Estimates for ideal, clean interfaces

N-ended Ta2N (−12−11) covered by CoAl (110) | estimated r²SCAN+rVV10 (remark: this method has passed no lab check, and failed one on pairs that react) | work of separation (WoS): 3.6 J m⁻²
GdScO3 (110)/hexagonal MoS2 (0001) interface | estimated r²SCAN+rVV10 | work of interfacial separation: 0.48 J m⁻²
Cmcm CaPtO3(001) on R-3m YOF(0001) | estimated r²SCAN+rVV10 | work of interfacial separation: 0.66 J m⁻²
TaSi2 (10-10)/AgGaTe2 (101) interface | estimated r²SCAN+rVV10 (remark: this method failed a lab check: work of separation) | work of interfacial separation: 1.5 J m⁻²
P-62m Pd2Si(10-10) on Pm-3m MgPd(110) | estimated r²SCAN+rVV10 | work of interfacial separation: 2.76 J m⁻²
Nd2O2Se (0001)/KLaTe2 (0001) interface | estimated r²SCAN+rVV10 | work of interfacial separation: 0.21 J m⁻²
Fm-3m TaN(100) on C2/m TaAs2(10-1) | estimated r²SCAN+rVV10 | work of interfacial separation: 1.76 J m⁻²
TbN (100)/InP (110) interface | estimated r²SCAN+rVV10 | work of interfacial separation: 0.83 J m⁻²
NbAs (001)/Ti2InN (0001) interface | estimated r²SCAN+rVV10 | work of interfacial separation: 4.36 J m⁻²
Pmmn Cu3Al(021) on Pm-3m BaSnO3(100) | estimated r²SCAN+rVV10 (remark: this method failed a lab check: work of separation) | work of interfacial separation: 1.96 J m⁻²
Au(111) on Ti-ended Ti2AlN(0001) (211 MAX structure) | estimated r²SCAN+rVV10 (remark: this method has passed no lab check, and failed one on pairs that react) | work of separation (WoS): 4.59 J m⁻²
ZrN (100)/Sc3InN (110) interface | estimated r²SCAN+rVV10 | work of interfacial separation: 1.7 J m⁻²